# Properties predicted by machine learning for materials that may not exist

Within ML-r²SCAN with HSE06 band edges, Ca2N on Si(111), with segregated Al (remark: this method failed a lab check) is found to have an electron barrier of 0.70 eV. Within ML-r²SCAN with hybrid band edges, an a-Hf0.8Ho0.2O1.63N0.18/SiGe3 stack (remark: a learned potential made the glass; this method failed a lab check; 4f levels left out) is found to have an electron barrier of 2.15 eV.